| formula | functional | result |
|---|---|---|
| GaAs0.9375P0.0625/In0.1875Al0.0625Ga0.75As0.375P0.625 on GaP(001) | ML-HSE06 + SOC | estimated bandgap of In0.1875Al0.0625Ga0.75As0.375P0.625 1.7 eV |
| In0.25Ga0.75As/In0.1875Ga0.8125As0.1875P0.8125 on GaAs0.5P0.5(110) | ML-HSE06 + SOC | estimated bandgap of In0.1875Ga0.8125As0.1875P0.8125 2.1 eV |
| junction between In0.125Al0.5Ga0.375Sb and Zn0.25Cd0.3125Mg0.4375S0.5Se0.5, coherently strained to (001)-oriented InP | ML-HSE06 + SOC | estimated bandgap of Zn0.25Cd0.3125Mg0.4375S0.5Se0.5 2.6 eV |
| junction between In0.375Ga0.625As0.8125P0.1875 and AlPSb (Sb fraction 0.3125), coherently strained to (110)-oriented Ge | ML-HSE06 + SOC | estimated bandgap of AlP0.6875Sb0.3125 1.4 eV |
| Si0.3125Ge0.6875/Si0.71875Ge0.28125 on Ge(001) | ML-HSE06 + SOC | estimated bandgap of Si0.71875Ge0.28125 0.55 eV |
| junction between SiGe (Ge fraction 0.5) and SiGe (Ge fraction 0.1875), coherently strained to (001)-oriented Si0.5Ge0.5 | ML-HSE06 + SOC | estimated bandgap of Si0.8125Ge0.1875 0.9 eV |
| Al0.5625Ga0.4375As/In0.5Ga0.5As0.75P0.25 on GaAs0.8125Sb0.1875(001) | ML-HSE06 + SOC | estimated bandgap of In0.5Ga0.5As0.75P0.25 1.0 eV |
| Si0.0625Ge0.9375/Si0.6875Ge0.3125 on GaAs(110) | ML-HSE06 + SOC | estimated bandgap of Si0.6875Ge0.3125 0.9 eV |